Surrogate-model predictions

estimated HSE06 run on hexagonal La2O3 (space group P-3m1), Re on La's site next to Ta on La's site (remark: shallow levels aren't counted) finished: double acceptor level (-1/-2) above Ev = 4.68 eV
estimated HSE06 run on beta-Si3N4 (space group P63/m), Mg on Si's site next to Sn on Si's site finished: binding energy for (Mg_Si–Sn_Si)′′ from Mg_Si′′ + Sn_Si× (isolated defects minus complex) = -0.11 eV